formula	symmetry	functional	longitudinal wave speed cL [km s⁻¹]
ZnCr₃WN₂	P4₂/mmc, no. 131	ML-r2SCAN	6.30